Properties predicted by machine learning for real and hypothetical materials (not first-principles results)

Calculations on Li2HfTe3 [C2/c] with ML-r2SCAN (remark: without LO-TO splitting) yield a top optical phonon of 259 cm-1.
With ML-HSE06 + spin-orbit coupling, we obtain for the junction between Al0.5625Ga0.4375As and AlAs0.5Sb0.5 (substrate: In0.75Al0.25As(001)) (remark: this method failed a lab check) an electron barrier from the first layer into the second of 0.25 eV.
With ML-r2SCAN, we obtain for the In9B (10-1) surface [No. 2] a work function of 3.94 eV.
With ML-r²SCAN with HSE06 band edges, we obtain for H in an interstitial position in ordered Sn0.75Ge0.25S2 [No. 71] (Δμ at the growth limit of lowest defect ΔH_f) (remark: further charges may be stable) a formation energy with Fermi level in mid gap of 0.33 eV.
Calculations on the junction between AlAs and In0.4375Al0.5625As (substrate: InP(001)) with ML-HSE06 + spin-orbit coupling (remark: this method failed a lab check) yield an electron barrier from the first layer into the second of -0.01 eV.
Calculations on amorphous La84Ni16 oxide with ML-r²SCAN+rVV10 (remark: a learned potential made the glass) yield a density of 6.21 g/cm³.
Calculations on HgCaSr2Ba2F12 [No. 71] with ML-r2SCAN yield a mean electron mass of 0.95 m_e.
Calculations on CdCaGe2As4 [No. 82] with ML-r2SCAN yield an electronic permittivity by r2SCAN of 11.9.
Calculations on LuB2 on AlGaN2(10-10) with ML-r²SCAN with HSE06 band edges (remark: this method failed a lab check) yield an electron barrier of 1.70 eV.
With ML-r²SCAN+rVV10, we obtain for a PbI2(0001) [P63mc] [4H polytype]/BiVO4(110) [C2/c] junction (remark: this method failed a lab check) a work of separation of 0.21 J/m².
With ML-r2SCAN, we obtain for BrGe64 [No. 215] a predicted band gap of 0.00 eV.
Calculations on CuZn(110) on top of Mo2N(100) (anti-anatase type) with ML-r²SCAN+rVV10 (remark: this method failed a lab check) yield a work of separation of 2.80 J/m².
Calculations on K3Ca3SbAs2 [P-62m] with ML-r²SCAN+rVV10 yield a hole mass of 1.14 m_e.
Calculations on TlZr3N [No. 221] with ML-r2SCAN yield an energy of formation of -0.83 eV/atom.
With ML-r2SCAN, we obtain for Fe3MnB8 [No. 6] a phonon-limited resistivity at 300 K of 37.5 μΩ cm.
Calculations on Zn on Cu's site in CuPO2 [I-42d] with ML-r²SCAN with HSE06 band edges (remark: further charges may be stable) yield a transition level above valence band (+1/0) of 1.97 eV.
With ML-r2SCAN, we obtain for AlY2Si [No. 38] a bulk modulus of 78 GPa.
Calculations on the SnZrRh2 (112) surface [No. 139] with ML-BEEF-vdW, on RPBE's structures yield an adsorption energy of OH by BEEF-vdW of -1.04 eV.
Calculations on amorphous Ge15Sb22Se44Te19 with ML-r²SCAN+D3 (remark: a learned potential made the glass) yield a predicted gap without tail states of 1.42 eV.
With ML-r2SCAN, we obtain for RbLiN2O6 [No. 4] an electronic permittivity by r2SCAN of 2.16.
With ML-r²SCAN with HSE06 band edges, we obtain for Mg incorporated on the Li sublattice in CuLiO [No. 139] (remark: further charges may be stable) a transition level above valence band (+1/0) of 2.06 eV.
Calculations on AlLuSrO4 [No. 62] with ML-HSE06 yield an energy of formation of -3.28 eV/atom.
Calculations on KZnSO4F [No. 15] with ML-r2SCAN yield an electronic permittivity of 2.43.
Calculations on CuFe7BaO12 [No. 1] (300 K) with ML-r²SCAN+U yield an isotopically pure lattice thermal conductivity of 2.56 W/(m K).